{"formula": "defect chalcopyrite zinc indium selenide", "xc": "ML-DD-r²SCANH with spin-orbit coupling", "bandgap difference (lowest direct − fundamental, DD-r2SCANH) [eV]": 0.00}
{"formula": "KAl2PSe2", "sg": "P-4m2", "xc": "ML-DD-r²SCANH with spin-orbit coupling", "bandgap difference (lowest direct − fundamental, DD-r2SCANH) [eV]": 0.01}